ML estimates for known or invented materials (not calculations)

## BiPd₆Ca(101̄2) surface (No. 187)
ML-DFT (r2SCAN) results
surface energy: 1.2 J/m²

## VTaBC(001) surface (No. 63)
ML-DFT (r2SCAN) results
surface energy: 2.9 J/m²

## CuSr(101) surface (No. 129)
ML-r²SCAN+rVV10 results
surface energy: 0.6 J/m²

## YLiBr₄(001) surface (No. 13)
ML-DFT (r2SCAN) results
surface energy: 0.1 J/m²